Estimates, from a fitted model

For each compound: ML-estimated microhardness [HV]; ML-estimated Debye θ [K]; ML-estimated total thermal conductivity [W/(m K)]; ML-estimated enthalpy of formation [eV atom⁻¹]
PrNbO4, 559 391 2.75 -3.39
TaSeMoS, 432 234 5.9 -0.86
CeZr<sub>3</sub>O<sub>8</sub>, 1035 493 3.96 -3.75
Cu<sub>3</sub>S<sub>2</sub>, 110 289 2.74 -0.27
BaCuSn<sub>3</sub>, 232 228 31.5 -0.45
CrC<sub>3</sub>O<sub>3</sub>, 547 367 6.2 -0.91
TaNbMoSe, 546 314 17.8 -0.48
Al5Co3, 791 589 20.9 -0.46
Mn<sub>0.97</sub>Fe<sub>2.03</sub>Sn, 427 321 6.8 -0.03